Within ML-DFT (r2SCAN), the (011) face of orthorhombic sodium triborate (NaB₃O₅) (space group P2₁2₁2₁) (from the bulk band edges) is found to have an ionization potential of 7.59 eV.
The (100) face of orthorhombic BHO₃Rb₂ (space group Pnma) (from the bulk band edges) was studied in ML-hybrid DFT (HSE06), where its ionization potential equals 5.12 eV.
Within ML-hybrid DFT (HSE06), the (100) surface of BaRa3Ti4O12 (space group I4mm) (from the bulk band edges) is found to have an ionization potential of 5.73 eV.
The (0001) face of hexagonal Br₉Rb₃W₂ (space group P6₃/mmc) (from the bulk band edges) was studied in ML-r²SCAN+U+rVV10, where its ionization potential equals 5.61 eV.